Surrogate-model predictions

Fm-3m Pb(111) on Pm-3m YAg(110) was studied in ML-r2SCAN+rVV10, where its work of separation W_sep equals 1.66 J m-2.
Within ML-r2SCAN+rVV10, a film of Ni(001) on BaO-ended BaSnO3(001) (remark: this method failed a lab check: a work of adhesion's change between two substrates) is found to have a work of separation W_sep of 1.02 J m-2.
Within ML-r2SCAN+rVV10, RbHoO2(0001) [R-3m] deposited on CdS(10-10) [P63mc] is found to have a work of separation W_sep of 0.33 J m-2.
C2/c GdNbO4(010) on F-43m ZnTe(110) was studied in ML-r2SCAN+rVV10, where its work of separation W_sep equals 0.29 J m-2.